Estimates, from a fitted model

# ML-estimated mean atomic volume [Å³]; ML-estimated enthalpy of formation [eV/atom]; ML-estimated thermal conductivity [W/(m K)]; ML-estimated hardness [HV]
RbAuI4: 41, -0.63, 0.44, 71
strontium europium chromium oxide (Sr2EuCrO6): 14.3, -2.9, 2.3, 719
BaMg2As2O8 (I41/acd): 12.9, -2.5, 2.6, 502
Ca9Zn4Bi9: 30, -0.72, 1.2, 197
EuLaS3O12 (C2/c): 13.2, -2.4, 3.0, 438
Si4H8Cl2SnO2: 16.0, -0.62, 1.7, 152
Ba8CaCu4Re3O24: 13.6, -2.3, 1.6, 797
TlSi3IrO9: 13.9, -2.3, 3.3, 931
CoBr2O10: 15.6, -0.10, 2.3, 179
Ca-Ga-Au compound Ca3Ga4Au4: 21, -0.59, 23, 391
Cu2Nb2H7CN5O8: 10.9, -1.0, 1.7, 280
indium palladium bromide (In2PdBr8): 32, -0.8, 0.71, 84
Cu3ErO8Pb2Sr2: 14.2, -2.0, 2.0, 513
Al-Rh compound Al12Rh17 (I-43m): 13.7, -0.9, 26, 777
RbFeH2OF4 (C2/c): 13.1, -2.2, 1.9, 201
Er-Ti-Sn compound ErTi6Sn5: 20, -0.50, 6.0, 499
barium indium phosphide (Ba3In2P4): 30, -1.0, 1.5, 344
C9H5Cl2ILiO2: 14.1, -0.30, 2.0, 183
Sr2Nd2CoTe2O12: 13.2, -2.5, 1.8, 615
ZrTeAs (Immm): 22, -1.0, 3.0, 441
Eu-Sn compound EuSn: 31, -0.8, 8, 180
NdSiPd: 20, -1.0, 6.6, 518
Pr2I2O: 29, -2.3, 3.0, 228
Sb4S5Br2: 26, -0.40, 1.0, 73
Bi3H6Er3S3O14: 12.5, -1.8, 1.1, 325
Yb-Ti-Ga compound YbTi2Ga20 (Fd-3m): 17.7, -0.25, 13, 390
TlGaAu2: 20, -0.16, 31, 148
PrFe2Si2C: 14.1, -0.49, 4.9, 944
Bi3.9Sb0.1S3: 28, -0.26, 0.65, 93
K3NaBe2F8: 14.0, -3.4, 1.9, 149
NdH5S2O8 (P212121): 11.0, -1.6, 1.2, 232
NaNb3(BiO3)4: 13.7, -2.1, 1.1, 551